Surrogate-model predictions

Within ML-r2SCAN+rVV10, a PtS(001)/BaSnO3(110) stack is found to have an interface separation energy of 1 J m-2.
a TbZn(110)/Hf2Si(101) stack was studied in ML-r2SCAN+rVV10, where its interface separation energy equals 2.7 J m-2.
a Ge(110)/Gd3BiO3(100) stack was studied in ML-r2SCAN+rVV10, where its interface separation energy equals 1.2 J m-2.
a SrPd2(111)/BiTaO4(010) stack was studied in ML-r2SCAN+rVV10 (remark: this method failed a lab check: work of separation), where its interface separation energy equals 2.6 J m-2.
Within ML-r2SCAN+rVV10, a Rb2Se3(110)/BaS3(101) stack is found to have an interface separation energy of 0.6 J m-2.
Within ML-r2SCAN+rVV10, a LaBi(100)/Th(110) stack is found to have an interface separation energy of 1.4 J m-2.
Within ML-r2SCAN+rVV10, a Zr2InN(0001)/Ta2B(211) stack is found to have an interface separation energy of 4.6 J m-2.
an YB2(10-11)/Ca2ZnN2(110) stack was studied in ML-r2SCAN+rVV10 (remark: this method failed a lab check: work of separation), where its interface separation energy equals 1.9 J m-2.